Surrogate-model predictions

{"formula": "bixbyite In2O3", "case": "N_O-Ti_In complex", "xc": "ML-predicted HSE06", "binding energy of the +4 complex [eV]": -0.53}
{"formula": "β-Ga2O3", "case": "missing Ga atom beside P in place of one Ga atom", "xc": "ML-predicted HSE06", "binding energy when E_F lies at the conduction band's bottom [eV]": 1.63}
{"formula": "monoclinic HfO2", "case": "F_O-Nb_Hf complex", "xc": "estimated HSE06", "binding energy associated with F_O(+1) + Nb_Hf(0) → F_O–Nb_Hf(+1) [eV]": 0.04}
{"formula": "3C-SiC", "case": "Be-on-Si substitution and substitutional B on the Si site on neighbouring sites", "xc": "ML-HSE06", "binding energy (positive if they attract) (B_Si(0) + Be_Si(0) → B_Si–Be_Si(0)) [eV]": 0.63}
{"formula": "wurtzite ZnO", "case": "H_i defect as a nearest neighbour of the Ta-on-Zn substitution", "xc": "ML-predicted HSE06", "fixed-charge binding energy (q = +4) [eV]": -1.25}
{"formula": "α-Ge", "case": "Ca on Ge's site next to interstitial H", "xc": "ML-HSE06", "binding energy for all-neutral constituents [eV]": 1.43}
{"formula": "tetragonal SrTiO3", "sg": "I4/mcm", "case": "1NN complex of Zr at a site normally held by Sr with Ta on the Sr sublattice", "xc": "ML-HSE06", "fixed-charge binding energy (q = +4) [eV]": -0.03}
{"formula": "ZrSiO4", "sg": "I41/amd", "case": "Be on Zr's site next to a vacancy of Si", "xc": "ML-predicted HSE06", "defect-pair binding energy for Be_Zr(-2) + v_Si(-4) → Be_Zr–v_Si(-6) [eV]": -1.8}
{"formula": "wurtzite GaN", "sg": "P63mc", "case": "Ag on Ga's site next to interstitial Ga", "xc": "ML-predicted HSE06", "association energy for Ag_Ga(-1) + Ga_i(+3) → Ag_Ga–Ga_i(+2) [eV]": 3.06}
{"formula": "wurtzite AlN", "case": "substitutional Sn on the Al sublattice beside a Ge atom occupying an Al site", "xc": "ML-estimated HSE06", "binding energy (positive if they attract) (Ge_Al(+1) + Sn_Al(-1) → Ge_Al–Sn_Al(0)) [eV]": 0.68}
{"formula": "silicon", "case": "Ag_Si substitutional defect adjacent to substitutional Cl on the Si site", "xc": "estimated HSE06", "binding energy (positive if they attract) (Ag_Si(0) + Cl_Si(+1) → Ag_Si–Cl_Si(+1)) [eV]": 2.77}
{"formula": "monoclinic ZrO2", "case": "Be_Zr-Nb_Zr complex", "xc": "ML-HSE06", "binding energy (positive if they attract) (Fermi level at the host's own trapped hole's level) [eV]": -0.01}
{"formula": "GaAs (gallium arsenide)", "case": "Ga-site vacancy adjacent to the vanadium interstitial", "xc": "ML-HSE06", "binding energy (> 0 is attractive) for n-type limit, EF = Ec [eV]": 1.68}
{"formula": "2H-WSe2", "sg": "P63/mmc", "case": "Sr on W's site next to Ti on W's site", "xc": "surrogate HSE06", "binding energy for Sr_W(+1) + Ti_W(0) → Sr_W–Ti_W(+1) [eV]": 1.01}
{"formula": "θ-Al2O3", "case": "Ga at an Al site next to a Li_i interstitial", "xc": "ML-estimated HSE06", "energy released by the reaction Ga_Al(0) + Li_i(-1) → Ga_Al–Li_i(-1) [eV]": 0.88}
{"formula": "Hf0.5Zr0.5O2 in hafnia's polar orthorhombic form, with Hf and Zr in alternate (001) planes", "case": "nearest-neighbour configuration of one Be atom in place of a host Zr atom and a single Al atom replacing Hf", "xc": "ML-predicted HSE06", "binding energy for E_F pinned at mid-gap [eV]": 0.04}